Formula  Space group  Method  ΔE_f [eV/atom]
Cl7NbTi2  Pm-3n  ML-DFT-r2SCAN  -1.76
C2H8NCl  P2_1/m  ML-r²SCAN+rVV10  -0.39
Br4Cs2Mg  I4/mmm  ML-DFT-r2SCAN  -1.93
CrHfSi  P6_3/mmc  ML-r²SCAN+rVV10  -0.50